Approximate values: calculated results with some random noise added.

The valence band offset ΔEv (positive if lower in In₀.₁₂₅Ga₀.₈₇₅N) obtained with approximate HSE06 + SOC for the junction between GaN and Ga₀.₈₇₅In₀.₁₂₅N, coherently strained to (0001)-oriented GaN (remark: this method failed a lab check: barrier for holes) is about -0.38 eV.
Within approximate r2SCAN+rVV10 with HSE06 band edges, the valence band offset ΔEv (positive if lower in HfGeO₄) for a film of t-ZrO₂(001) on scheelite HfGeO₄(001) comes to about 0.4 eV.
For a defect pair of Zr on the Hf site and F on the O site in monoclinic HfO₂ (P2₁/c), the E(d = 4.98 Å) − E(nearest pair) for q = +1 (lowest found) expected from approximate DFT-r2SCAN is about 0.00 eV.
If approximate DFT-HSE06 is used for a defect pair of Mg on the B site and C on the N site in BN (F-43m), the resulting charge-state transition level (0/1−) under the CBM is 3.8 eV.
The metastable charge-state transition level (1+/0) referenced to the VBM that approximate DFT-HSE06 assigns to a defect pair of a missing O atom and Ag on the Zn site in wurtzite ZnO is 1.67 eV.
The approximate DFT-r2SCAN number for the charge-state transition level (1+/0) referenced to the VBM of a defect pair of Zr on the Al site and Sc on the Al site in wurtzite AlN is 4.41 eV.
System: CuSi on amorphous HfO2 (remark: a learned potential made the glass); functional: approximate DFT-r2SCAN; work of adhesion Wad for rigid separation: 1.46 J/m2.
In the case of the junction between Mg₀.₃₇₅Hg₀.₆₂₅S and ZnSe, coherently strained to (001)-oriented GaAs, the conduction band offset ΔEc (positive if lower in Hg₀.₆₂₅Mg₀.₃₇₅S) from approximate HSE06 + SOC is about 1.2 eV.
Note on Se on Si's site next to interstitial Ni in diamond cubic Si (Fd-3m): pairing energy (positive = bound) for neutral defects with approximate DFT-HSE06 is 0.10 eV.
For Sn in place of Ge at the interface of GaAs on Ge(110) (1.46×10¹⁴ per cm²), approximate DFT-HSE06 gives the energy at the substitutional site in the second Ge atomic layer relative to the main interface site as 0.09 eV.
The value we adopt for the approximate r2SCAN+rVV10 with HSE06 band edges valence band offset ΔEv (positive if lower in LiBr) of a film of monoclinic Ta₂O₅(110) on cubic LiBr(100) is about -0.6 eV.
Estimated strongest segregation energy for the O impurity in W at T = 700 K (approximate DFT-r2SCAN): -3.76 eV.
Going by approximate DFT-r2SCAN, the charge-state transition level (6+/4+) referenced to the VBM for a defect pair of N on the O site and Al on the Si site in HfSiO₄ (I4₁/amd) (remark: Al_Si–N_O(+6) has rearranged away from the named sites; Al_Si–N_O(+6) may not be converged; Al_Si–N_O(+4) has rearranged away from the named sites) should be about -0.68 eV.
The predicted conduction band offset ΔEc (positive if lower in InP) for InP/Zn0.5625Mg0.4375S0.4375Te0.5625 on InP(110) (remark: this method failed a lab check: barrier for electrons), using approximate HSE06 + SOC, is about 0.62 eV.
Note that the approximate DFT-r2SCAN upper limit of the migration energy for three-dimensional diffusion for the vanadium–vacancy pair moving on the Ta sublattice in TaN (P-6m2, WC-type) is 4.6 eV.
The approximate DFT-HSE06 functional places the pairing energy (positive = bound) for EF at midgap for a defect pair of an interstitial H atom and a missing B atom in hexagonal BN (remark: v_B can rearrange into a lower defect) at 4.4 eV.
Approximate r2SCAN (VASP, relaxed) electron SBH shift for the Sn impurity occupying Si site 1 in layer 3 of an amorphous Ti₀.₅₀(Si,Ge)0.50 contact to Si₀.₅Ge₀.₅ (1 Ge and 3 Si neighbors, wide sample 10): about 0.1 eV.
